Provenance: each value below was estimated by a machine-learned model emulating the named method, and none was calculated or measured. Some random noise has been added.

Note that the estimated HSE06 complex binding energy (sum of the two neutral formation energies minus that of the neutral pair) for the nearest-neighbour pair of Mo at an interstitial site and a substitutional La atom in Si is 2.5 eV.
At the estimated r2SCAN level, the interface segregation energy for the S interstitial at the interface that Si(111) forms with WGe2 (MoSi2 type) (remark: an idealized interface) is -2.5 eV.
For the trapping energy (energy released when the neutral cluster binds one more neutral interstitial) for a vacant site bordered by two Ga in substitutional positions in germanium after capturing one O atom in an interstitial position, the estimated HSE06 value is 2.5 eV.
In the estimated HSE06 description of the 1NN complex of Co occupying one Ge site with an extra Cu atom between lattice sites in SiGe, ordered as zinc blende (the real alloy is random), the pair binding energy (neutral charge states, negative if unbound) is about 1.58 eV.
Within estimated HSE06, the pairing energy (isolated neutral defects minus neutral pair, positive if bound) for bixbyite In2O3 with the Si-on-O substitution sitting right next to an interstitial F atom comes to 2.0 eV.
Within estimated r2SCAN, the segregation energy per dopant atom for the FeGe/Ge(001) interface with an extra Mn atom between lattice sites (remark: an idealized interface) comes to about -3.0 eV.
For the segregation energy per atom (most stable interface position minus a position inside the semiconductor) of an extra C atom between lattice sites at an interface site in the CaGe (CrB type)/Ge(001) stack (remark: an idealized interface), estimated r2SCAN yields -1.9 eV.
When Cu3Au(111) bonded to VB(101) (CrB structure) with 3.0 atoms of C per square nanometre in between (remark: not checked against measurements) is treated with estimated r2SCAN, the separation energy per unit area (after relaxation, impurity kept on the side that minimizes the energy) is 2.6 J/m².
